Estimated by a model fitted to DFT

diamond cubic Si (space group No. 227), (Al_Si–Ag_Si) defect complex
functional: ML-HSE06
binding energy E_b ((Ag_Si-Al_Si)′ formed from Ag_Si^{×} + Al_Si′, > 0 is attractive): 0.75 eV

zinc-blende ZnSe (space group No. 216), (Ti_Zn–Ge_Zn) defect complex
functional: ML-estimated HSE06
binding energy E_b ((Ge_Zn-Ti_Zn)^{••••} formed from Ge_Zn^{••} + Ti_Zn^{••}, > 0 is attractive): -1.36 eV

zircon-type ZrSiO4, (Na_Zr–Na_Si) defect complex
functional: ML-HSE06
binding energy E_b ((Na_Si-Na_Zr)′′ formed from Na_Si′ + Na_Zr′, > 0 is attractive): 1.72 eV

β-Ga2O3 (space group C2/m), B on Ga's site next to Zr on Ga's site
functional: surrogate HSE06
binding energy E_b (neutral pair from neutral constituents, > 0 is attractive): 0.19 eV

cubic GaAs, (Be_i–Si_As) defect complex
functional: ML-predicted HSE06
binding energy E_b (neutral pair from neutral constituents, > 0 is attractive): 1.68 eV

4H-SiC, (Ga_Si–Cr_Si) defect complex
functional: surrogate HSE06
binding energy E_b (p-type limit, E_F = E_v, > 0 is attractive): 0.71 eV

alpha-SnO (space group No. 129), (Cl_i–P_Sn) defect complex
functional: ML-predicted HSE06
binding energy E_b ((P_Sn-Cl_i)^{••} formed from P_Sn^{•} + Cl_i^{•}, > 0 is attractive): 0.53 eV

2H-AlN, (Sn_Al–C_N) defect complex
functional: ML-estimated HSE06
binding energy E_b ((C_N-Sn_Al)′′ formed from C_N′ + Sn_Al′, > 0 is attractive): -0.07 eV

bixbyite In2O3 (space group No. 206), (Sc_In–Ca_In) defect complex
functional: ML-HSE06
binding energy E_b (n-type limit, E_F = E_c, > 0 is attractive): 0.06 eV

Ge-I, (Te_Ge–Te_Ge) defect complex
functional: ML-HSE06
binding energy E_b (n-type limit, E_F = E_c, > 0 is attractive): -0.13 eV

cubic ZnTe, (W_Zn–P_Te) defect complex
functional: estimated HSE06
binding energy E_b ((P_Te-W_Zn)^{×} formed from P_Te′ + W_Zn^{•}, > 0 is attractive): 0.63 eV

rhombohedral AlLaO3 (space group No. 167), (V_Al–Cu_La) defect complex
functional: surrogate HSE06
binding energy E_b ((Cu_La-V_Al)′′′ formed from Cu_La^{×} + V_Al′′′, > 0 is attractive): 0.85 eV

anatase TiO2 (space group No. 141), (Y_Ti–Cl_O) defect complex
functional: ML-predicted HSE06
binding energy E_b ((Cl_O-Y_Ti)^{×} formed from Cl_O^{•} + Y_Ti′, > 0 is attractive): 0.09 eV

wurtzite BeO (space group No. 186), (H_i–Fe_i) defect complex
functional: ML-predicted HSE06
binding energy E_b ((Fe_i-H_i)^{•••} formed from Fe_i^{••} + H_i^{•}, > 0 is attractive): -1.31 eV

ZrHfO4 (space group No. 7), (V_O–W_Hf) defect complex, ordered alloy
functional: estimated HSE06
binding energy E_b (neutral pair from neutral constituents, > 0 is attractive): 0.77 eV

zinc-blende SiGe (space group F-43m), B on Ge's site next to interstitial N, an ordered alloy
functional: ML-HSE06
binding energy E_b (n-type limit, E_F = E_c, > 0 is attractive): 0.08 eV

rutile GeO2 (space group P42/mnm), La on Ge's site next to Sb on Ge's site
functional: ML-HSE06
binding energy E_b (n-type limit, E_F = E_c, > 0 is attractive): 0.41 eV

C (space group No. 227), (Ni_i–Al_C) defect complex
functional: estimated HSE06
binding energy E_b ((Al_C-Ni_i)^{•} formed from Al_C^{×} + Ni_i^{•}, > 0 is attractive): 1.96 eV

alpha-Al2O3 (space group No. 167), (Te_O–Fe_Al) defect complex
functional: ML-predicted HSE06
binding energy E_b ((Fe_Al-Te_O)^{×} formed from Fe_Al^{×} + Te_O^{×}, > 0 is attractive): 0.9 eV

monoclinic HfO2, (O_i–In_Hf) defect complex
functional: ML-estimated HSE06
binding energy E_b ((In_Hf-O_i)′′′ formed from In_Hf′ + O_i′′, > 0 is attractive): -0.25 eV

zinc-blende ZnS, (Re_Zn–P_S) defect complex
functional: surrogate HSE06
binding energy E_b ((P_S-Re_Zn)^{••} formed from P_S^{×} + Re_Zn^{••}, > 0 is attractive): 0.94 eV

h-BN (space group No. 194), (Re_B–Ca_B) defect complex
functional: ML-HSE06
binding energy E_b ((Ca_B-Re_B)^{•} formed from Ca_B′ + Re_B^{••}, > 0 is attractive): 2.52 eV

ceria (CeO2) (space group Fm-3m), N on O's site next to a vacancy of O
functional: estimated HSE06
binding energy E_b ((N_O-V_O)^{•••••••} formed from N_O^{•••••} + V_O^{••}, > 0 is attractive): -0.67 eV

Si2N2O (space group Cmc21), interstitial Cl next to interstitial Li
functional: ML-HSE06
binding energy E_b (neutral pair from neutral constituents, > 0 is attractive): 4.57 eV